Machine-learning estimates, not calculations

hexagonal Lu (10-10) grown on tetragonal LaOF (101) by ML-estimated r2SCAN+rVV10 (remark: this method failed a lab check: work of separation) → work per unit area to separate the interface into two free surfaces 1.34 J/m^2
orthorhombic TaNi₃ (100) grown on trigonal Ag₂BaS₂ (0001) by ML-estimated r2SCAN+rVV10 (remark: this method failed a lab check: work of separation) → work per unit area to separate the interface into two free surfaces 1.65 J/m^2
Os (0001) deposited on HfSiO₄ (101) by ML-estimated r2SCAN+rVV10 (remark: this method failed a lab check: a work of adhesion's change between two substrates) → reversible work per unit area to separate the interface into two free surfaces 1.21 J/m^2
Ir (111) deposited on NbSi₂ (11−21) by ML-estimated r2SCAN+rVV10 (remark: this method has passed no lab check, and failed one on pairs that react) → reversible work per unit area to separate the interface into two free surfaces 5 J/m^2